# Estimates from a network trained on simulations for known or invented materials (not simulated directly)

interface of In$_{0.375}$Al$_{0.375}$Ga$_{0.25}$As$_{0.8125}$P$_{0.1875}$ with Zn$_{0.5}$Hg$_{0.5}$S, strained to InP (001) by ML-HSE06 with spin–orbit coupling (remark: this method failed a lab check) => valence-band offset (first layer minus the second layer) 0.60 eV
RbPrTe2 (R-3m) by ML-r²SCAN and r²SCAN+rVV10 => static ε$_{r}$ 12.2
Co3Al2Ge (P-3m1), (10-12) surface by ML-DFT-r2SCAN => work function Φ 4.77 eV
TlNdP$_{4}$O$_{12}$ (P2$_{1}$/c) by ML-r²SCAN+rVV10 => bulk modulus 48.4 GPa
ordered CuIn$_{0.5}$Al$_{0.5}$Te$_{2}$ (I$\bar{4}$2m), $\mathrm{Mg_{Cu}}$ defect by ML-r²SCAN+rVV10 with HSE06 band edges (remark: further charges may be stable) => (1+/0) CTL above the VBM 1.16 eV
ScAlIn$_{4}$Sn$_{2}$Se$_{12}$ (R$\bar{3}$m) by ML-r²SCAN+rVV10 => modulus of rigidity 16.4 GPa
RaCuOCl (P4/nmm), $\mathrm{O_{Cl}}$ defect, at the chemical potential limit most favorable to the defect by ML-r²SCAN with HSE06 band edges (remark: further charges may be stable) => midgap formation energy 1.15 eV
Nb$_{10}$Ge$_{6}$N (P$\bar{3}$1m) by ML-DFT-r2SCAN => ΔE$_{f}$ -0.63 eV per atom
SrZrGeO$_{5}$ (P$\bar{1}$), neutral $\mathrm{V_{O}}$ defect, oxygen chemical potential at its upper limit by ML-DFT-r2SCAN => energy of formation 3.82 eV
AgLaHfSe$_{4}$ (103) (Pm) by an ML model of the study of adsorption in HSE06 (starting from r²SCAN+rVV10's structures) => hybrid-DFT (HSE06) adsorption energy for *O 0.73 eV
Pr$_{3}$AlN (010) (P$\bar{1}$) by ML-DFT-r2SCAN => surface formation energy 0.92 J m⁻²
a-B$_{0.54}$Si$_{0.21}$Na$_{0.16}$Zn$_{0.09}$O$_{x}$ by ML-r²SCAN+rVV10 (remark: a learned potential made the glass) => Young's modulus (Y) 39.5 GPa